InGa$_2$N$_3$ (Pm, monoclinic), 300 K by ML-r2SCAN → monoisotopic lattice thermal conductivity 82 W m⁻¹ K⁻¹
Ba$_4$SrCaGa$_4$N$_8$ (C2/m, monoclinic), 300 K by ML-r²SCAN+rVV10 → monoisotopic lattice thermal conductivity 2.62 W m⁻¹ K⁻¹
Na3MgV2Co2CuO12 (P-1), at 300 K by ML-r²SCAN+U → monoisotopic lattice thermal conductivity 4.0 W m⁻¹ K⁻¹
KMgP (P63/mmc), temperature: 300 by ML-r²SCAN+rVV10 → isotopically pure average lattice thermal conductivity at 300 K (r2SCAN, BTE) 5.8 W m⁻¹ K⁻¹
Bi$_2$Po$_2$S (R$\bar{3}$m, rhombohedral), 300 K by ML-r²SCAN+rVV10 → monoisotopic lattice thermal conductivity 1.51 W m⁻¹ K⁻¹
Cu$_2$NiGeO$_5$ (C2/m, monoclinic), 300 K by ML-r²SCAN+U → monoisotopic lattice thermal conductivity 9.3 W m⁻¹ K⁻¹
SrC$_2$ (Cmce, orthorhombic), 300 K by ML-r2SCAN → monoisotopic lattice thermal conductivity 6.7 W m⁻¹ K⁻¹
Sc3O2F5 (Pnma), at 300 K by ML-r2SCAN → monoisotopic lattice thermal conductivity 3.8 W m⁻¹ K⁻¹